Estimates for ideal, clean interfaces

Crystal	Functional	Remark	Interface separation energy [J m-2]
I41/amd YSi2(001) on Fm-3m Co(111)	ML-predicted r2SCAN+rVV10	-	3.39
LaOBr(001) [P4/nmm]/ScF3(110) [Pm-3m] interface	ML-predicted r2SCAN+rVV10	-	0.61
Ti3AlC(110) [Pm-3m]/Hf(10-11) [P6_3/mmc] interface	ML-predicted r2SCAN+rVV10	-	4.47
Fm-3m InTe(110) on I-43d Sc4C3(110)	ML-predicted r2SCAN+rVV10	this method failed a lab check: work of separation	2.19
Im-3m Na(110) on Cmcm MgTi2O5(110)	ML-predicted r2SCAN+rVV10	this method failed a lab check: work of separation	0.81
Pd(110) [Fm-3m]/AuZn(110) [Pm-3m] interface	ML-predicted r2SCAN+rVV10	-	3.69
Sr2NI(10-11) [R-3m]/PtS(110) [P4_2/mmc] interface	ML-predicted r2SCAN+rVV10	-	1.24
R-3m As(0001) on Fm-3m LaMg3(100)	ML-predicted r2SCAN+rVV10	-	1.55